Estimates, from a fitted model

Columns: ML-estimated melting point T_m [K]; ML-estimated bulk modulus [GPa]; ML-estimated formation enthalpy [eV/atom]; ML-estimated Debye temperature [kelvin]
AlCa2Cl7 | 730 19.6 -2.42 233
Ag4Hf [Cmmm, orthorhombic] | 1300 112 -0.05 232
Te3Ti | 1200 40.8 -0.64 186
ScBr3 | 1000 15.5 -1.99 165
Ge2Zn | 650 65 0.02 297
NaTa0.08Sb0.92O3 | 1600 87 -1.90 435
Mg0.74Mn0.26Se | 1600 53 -1.33 270
La6Se10Sr | 1900 69 -2.27 242